{"compound": "Na5AgP2", "space_group": "P63/mmc", "method": "ML-r2SCAN+rVV10 shifted to the HSE06 gap", "long-wavelength limit of the optical refractive index n∞": 2.54}